Estimates from a network trained on simulations for real and hypothetical materials (not first-principles results).

YTe on a ZnO(10-10) substrate by ML-r2SCAN with HSE06 band edges (remark: this method failed a lab check) => n-SBH -0.16 eV
triclinic La₄Mn₅ZrO₁₅ (P1) by ML-r2SCAN+U => effective hole mass 1.07 m0
87SnO₂·13K₂O glass by ML-r2SCAN with HSE06's shift (remark: a learned potential made the glass; this method failed a lab check) => predicted optical band gap (Tauc) 2.46 eV
orthorhombic YTaO₄ (Pna2₁) by ML-HSEsol => ion-clamped dielectric constant 4.29
monoclinic Zn₄O(AsO₄)₂ (P2₁/c), C on the O site by ML-HSE06 hybrid DFT (remark: further charges may be stable) => (+/0) charge transition level above the VBM 2.72 eV
single-layer MoSi₂N₄ on a Sn(100) electrode by ML-r2SCAN+rVV10 with HSE06 band edges (remark: this method failed a lab check) => n-SBH 0.44 eV
GdSi₂ on a β-Ga₂O₃(001) substrate by ML-r2SCAN meta-GGA => energy per unit interface area -2.01 J/m²
InAs/In0.1875Al0.3125Ga0.5Sb on GaAs(001) by ML-HSE06 + SOC (remark: this method failed a lab check) => barrier height for holes going from the first layer to the second layer -0.74 eV